Estimated by a model fitted to DFT

[ML-HSE06] α-quartz GeO2 (P3121), Sb_Ge-Y_Ge pair (remark: shallow levels aren't counted): ε(+2/+1) − E_V = 0.69 eV
[ML-predicted HSE06] θ-Al2O3, complex of an extra, interstitial Cl atom and a F interstitial (remark: shallow levels aren't counted): +1/0 charge-state transition energy above the VBM = 1.19 eV
[ML-HSE06] HfO2 (Pca21), Sc_Hf-Si_Hf complex (remark: shallow levels aren't counted): (-1/-2) level measured from the valence band maximum = 5.1 eV
[ML-HSE06] Si-I, Mg on Si's site next to interstitial F (remark: shallow levels aren't counted): location of ε(+1/0) above the valence band edge = 0.36 eV
[ML-HSE06] wurtzite AlN (P63mc), B_Al-In_Al complex (remark: shallow levels aren't counted): +1/0 ionization level above the VBM = 0.64 eV
[ML-HSE06] HfZrO4 (Pc), Se-on-O substitution and Ca at a site normally held by Hf on neighbouring sites, an ordered alloy (remark: shallow levels aren't counted): transition level for +6/+4 relative to the VBM = 0.63 eV
[ML-predicted HSE06] 4H-SiC, interstitial C next to interstitial Cu (remark: shallow levels aren't counted): 0/-1 ionization level above the VBM = 2.07 eV
[ML-HSE06] rutile SnO2, Si-on-Sn substitution paired with the V_O defect at nearest-neighbour distance (remark: shallow levels aren't counted): +2/+1 ionization level above the VBM = 2.79 eV
[ML-predicted HSE06] cubic Sc2O3 (Ia-3), C-on-O substitution and the P-on-Sc substitution on neighbouring sites (remark: shallow levels aren't counted): ε(+2/0) above the valence band maximum = 2.83 eV
[surrogate HSE06] ZrSiO4 (I41/amd), Se_O substitution beside P replacing an O atom (remark: shallow levels aren't counted): thermodynamic charge transition level (+1/-1) from the valence band = 3.23 eV
[ML-predicted HSE06] rhombohedral LaAlO3 (R-3c), nearest-neighbor pair of Ti in place of one Al atom and a B_Al substitution (remark: shallow levels aren't counted): E(+2/+1) − E_VBM = 0.41 eV
[surrogate HSE06] diamond (C), B_C-Be_i pair (remark: shallow levels aren't counted): +1/0 thermodynamic level (from VBM) = 0.2 eV
[ML-predicted HSE06] CaF2 (Fm-3m), manganese interstitial beside niobium in place of one calcium atom (remark: shallow levels aren't counted): transition level above valence band (+3/+2) = 3.75 eV
[estimated HSE06] monoclinic ZrO2, Y replacing a Zr atom beside substitutional Fe on the Zr sublattice (remark: shallow levels aren't counted): transition level above valence band (+1/0) = 0.6 eV
[surrogate HSE06] SiGe, ordered as zinc blende (the real alloy is random), Li_Ge-V_Ge pair (remark: shallow levels aren't counted): -1/-2 ionization level above the VBM = 0.75 eV
[ML-predicted HSE06] β-Si3N4, substitutional Y on the Si sublattice next to a H interstitial (remark: shallow levels aren't counted): position of the +1/0 level above the VBM = 0.13 eV